A fitted model's guesses for real and hypothetical materials (not first-principles results)

crystal  symmetry  functional  estimated electronic band gap [eV]
Cs2KAlCrO5  P-3m1  ML-r²SCAN+U  1.86